LiCd2InSe3.84S0.16 — ML-estimated band gap: 2.32 eV
Mg7GeSe5I — ML-estimated band gap: 2.44 eV
In0.24Sn0.76Te — ML-estimated band gap: 0.05 eV
HfTe4Sn — ML-estimated band gap: 0.34 eV
FeCr1.9La0.1O4 — ML-estimated band gap: 2.45 eV
Be2SiSnAs4 — ML-estimated band gap: 1.63 eV
V3AgO8 — ML-estimated band gap: 1.99 eV
POI — ML-estimated band gap: 3.09 eV
Lu2SBr0.02O1.98 — ML-estimated band gap: 4.83 eV
Fe2SN2O11 — ML-estimated band gap: 2.11 eV
PrSeBO2 — ML-estimated band gap: 2.97 eV
Cs0.25K0.75NdS2 — ML-estimated band gap: 3.90 eV
K2SrSe2 — ML-estimated band gap: 2.77 eV
ordered In0.25Al0.75Sb — ML-estimated band gap: 0.98 eV
Co0.64Sb1.36O3 — ML-estimated band gap: 2.62 eV
Al0.95In0.05S (C2/m, no. 12) — ML-estimated band gap: 2.79 eV